Estimates for ideal, clean interfaces

compound & theory & remark & result \\
\hline
Fm-3m NdSb(100) on Fm-3m DyH2(111) & ML-r2SCAN+rVV10 & - & separation work 1.2 J/m^2 \\
HfC (100) on a V (100) substrate & ML-r2SCAN+rVV10 & - & separation work 3.5 J/m^2 \\
LiZnN (110) on an YPtSb (110) substrate & ML-r2SCAN+rVV10 & - & separation work 1.6 J/m^2 \\
ZrAl$_3$ (001) on a cubic ZnS (110) substrate & ML-r2SCAN+rVV10 & this method failed a lab check: work of separation & separation work 1.1 J/m^2 \\
Au (100) on a Ca$_3$SnO (100) substrate & ML-r2SCAN+rVV10 & this method failed a lab check: work of separation & separation work 1.4 J/m^2 \\
Y$_2$BiO$_2$ (101) on a Ta$_2$N (10$\bar{1}$0) substrate & ML-r2SCAN+rVV10 & - & separation work 2.5 J/m^2 \\
Cu (001) bonded to rock salt-structured BaO (110) & ML-r2SCAN+rVV10 & this method failed a lab check: a work of adhesion's change between two substrates & ideal work of separation (W$_{sep}$) 1.1 J/m^2 \\
β-Co (111) on a monoclinic HfO$_2$ (10$\bar{1}$) substrate & ML-r2SCAN+rVV10 & this method failed a lab check: work of separation & separation work 1.7 J/m^2 \\
WC (10$\bar{1}$0) on a Pt$_3$Ge (101) substrate & ML-r2SCAN+rVV10 & - & separation work 3.4 J/m^2 \\
Pm-3m TbMg(110) on I-42d CuGaS2(101) & ML-r2SCAN+rVV10 & this method failed a lab check: work of separation & separation work 2.2 J/m^2 \\
PdSb$_2$ (100) on a SiC$_2$N$_4$ (100) substrate & ML-r2SCAN+rVV10 & this method failed a lab check: work of separation & separation work 1 J/m^2 \\
Fm-3m Th(111) on I4/mmm Ba2ZrS4(001) & ML-r2SCAN+rVV10 & this method failed a lab check: work of separation & separation work 1 J/m^2 \\
TaSb$_2$ (10$\bar{1}$) on a FeNi$_3$ (110) substrate & ML-r2SCAN+rVV10 & - & separation work 2.7 J/m^2 \\
I41md NbAs(001) on I4/mmm Na4OI2(001) & ML-r2SCAN+rVV10 & this method failed a lab check: work of separation & separation work 0.8 J/m^2 \\
Pm-3m PbTiO3(110) on F-43m ZnSe(110) & ML-r2SCAN+rVV10 & - & separation work 1.1 J/m^2 \\
P-6m2 ZrTe(10-10) on P212121 BeO2H2(011) & ML-r2SCAN+rVV10 & this method failed a lab check: work of separation & separation work 0.3 J/m^2 \\
WN (10$\bar{1}$2) on a hexagonal MoS$_2$ (0001) substrate & ML-r2SCAN+rVV10 & this method failed a lab check: work of separation & separation work 1.6 J/m^2 \\
Cu (111) on a Nb$_5$Se$_4$ (100) substrate & ML-r2SCAN+rVV10 & - & separation work 1 J/m^2 \\
Mo$_5$Si$_3$ (110) on a Sm (0001) substrate & ML-r2SCAN+rVV10 & - & separation work 3.3 J/m^2 \\
Fm-3m Ag(100) on Pm-3m CsAu(110) & ML-r2SCAN+rVV10 & this method failed a lab check: work of separation & separation work 1 J/m^2 \\
Ta$_3$AlC$_2$ (0001) on a CsICl$_2$ (10$\bar{1}$1) substrate & ML-r2SCAN+rVV10 & this method failed a lab check: work of separation & separation work 2.1 J/m^2 \\
P-3m1 HfS2(0001) on Amm2 La4O4Se3(110) & ML-r2SCAN+rVV10 & - & separation work 0.5 J/m^2 \\
ThN (100) on a MnAs (10$\bar{1}$0) substrate & ML-r2SCAN+rVV10 & - & separation work 1.7 J/m^2 \\
I-42d CuAlSe2(101) on P63/mmc AgAlO2(10-10) & ML-r2SCAN+rVV10 & - & separation work 1 J/m^2 \\
Fm-3m TaC(100) on Pnnm OsAs2(010) & ML-r2SCAN+rVV10 & this method failed a lab check: work of separation & separation work 1.5 J/m^2 \\
Cu$_2$ZnSnS$_4$ (100) on a SrMoO$_4$ (001) substrate & ML-r2SCAN+rVV10 & - & separation work 0.5 J/m^2 \\
Ag (111) on a ScAl$_3$ (100) substrate & ML-r2SCAN+rVV10 & - & separation work 2.3 J/m^2 \\
TiGa$_3$ (112) on a Sb$_2$Te$_3$ (0001) substrate & ML-r2SCAN+rVV10 & this method failed a lab check: work of separation & separation work 0.8 J/m^2 \\
MgF$_2$ (100) on a GeS (100) substrate & ML-r2SCAN+rVV10 & - & separation work 0.3 J/m^2 \\
TiAl (001) on a CaTi$_2$O$_4$ (001) substrate & ML-r2SCAN+rVV10 & - & separation work 2.9 J/m^2 \\
Ti (10$\bar{1}$0) on an AgAlTe$_2$ (110) substrate & ML-r2SCAN+rVV10 & this method failed a lab check: work of separation & separation work 2.3 J/m^2 \\
Cmcm CaAg(010) on I41/amd ZrSiO4(110) & ML-r2SCAN+rVV10 & this method failed a lab check: work of separation & separation work 1.1 J/m^2 \\